La8Ge2RuPt (101) surface (C2/c) / ML-DFT (r2SCAN) / E_vac − E_F: 2.77 eV
Ba6U3Al2P6O33 (C2/c) / ML-DFT (r2SCAN) / formation enthalpy: -3.14 eV atom⁻¹
Hf2S5 (C2/c) / ML-hybrid DFT (HSE06) / estimated energy band gap: 1.86 eV
La2Au2Pb (P4_2/mnm), neutral Va_{Au}, gold-rich environment / ML-DFT (r2SCAN) / E_f: 1.42 eV
BaCo on amorphous HfO2 with 7 O/nm² between them / ML-DFT (r2SCAN) (remark: a learned potential made the glass) / unrelaxed work of adhesion: 2.59 J/m²
CuPtS2 (P42/m), (100) surface / ML-r²SCAN+rVV10 / surface energy γ: 0.92 J/m²
bilayer Na2Hf(OH)6 / ML-r²SCAN+rVV10 (remark: this method failed a lab check) / work of separation: 0.456 J/m²
CaY4Mn3GaPb6Au (C2/m), (112) surface / ML-DFT (r2SCAN) / E_vac − E_F: 3.82 eV
Zn6Cu9Te5O10 (P3m1) / ML-DFT (r2SCAN) / bulk modulus K: 90 GPa
MgNiIrSc (110) surface (F-43m) / an ML model of the study of adsorption in HSE06+D4 (starting from r²SCAN+D4's structures) / E_ads of CO (HSE06+D4): -2.43 eV
film of orthorhombic Ag3Sn(100) on cubic zirconia(111), fit 2 / ML-r²SCAN+rVV10 with HSE06 band edges (remark: this method failed a lab check) / Schottky barrier Φ_n: 1.25 eV
F-43m AlAs(110) on R-3m Ba3As2O8(0001) / ML-r²SCAN+rVV10 with HSE06 band edges / hole barrier from AlAs into Ba3As2O8: 0.10 eV
MnBi2 (P-3m1) / ML-r²SCAN+rVV10 / modulus of elasticity in shear: 15.4 GPa
ScMgMo14 (Cmmm) / ML-DFT (r2SCAN) / plasma energy ħω_p: 4.82 eV
amorphous Ga18Ge12Te70 / ML-r²SCAN+rVV10 (remark: a learned potential made the glass) / mass density (ρ): 5.40 g/cm3
ScZnB5O10 (P2_1/c) / ML-hybrid DFT (HSE06) / estimated energy band gap: 6.56 eV
Ge0.09Si0.28As0.41Se0.22 glass / ML-r²SCAN with HSE06's shift (remark: a learned potential made the glass; this method failed a lab check) / estimated Tauc gap: 1.26 eV
CsK2CdCl5 (Immm), Va_{Cl} / ML-hybrid DFT (HSE06) (remark: further charges may be stable) / acceptor ionization energy (0/-1): 3.95 eV
alpha-PbO2-type zinc difluoride / ML-r²SCAN+U (remark: without LO-TO splitting) / maximum zone-center phonon frequency (no LO-TO splitting): 504 cm⁻¹
glassy Zn–Al–Na–In–O (20.3 at.% Zn, 12.3 at.% Al, 8 at.% Na, 6.6 at.% In and 52.7 at.% O) / ML-DFT (r2SCAN) (remark: a learned potential made the glass) / static relative permittivity: 10.7
CuInS2 (R-3m), (01-18) surface, from the bulk band edges / ML-DFT (r2SCAN) / ionization potential (IP): 5.39 eV
AgCdScTe3 (Cm), Cd_{Sc} / ML-hybrid DFT (HSE06) (remark: further charges may be stable) / acceptor ionization energy (0/-1): 0.02 eV
CrMo3O10 (P6mm) / ML-r²SCAN+U / modulus of elasticity in shear: 48.3 GPa
tin(100)/ML platinum disulfide / ML-r²SCAN+rVV10 with HSE06 band edges (remark: this method failed a lab check) / Schottky barrier Φ_n: 0.75 eV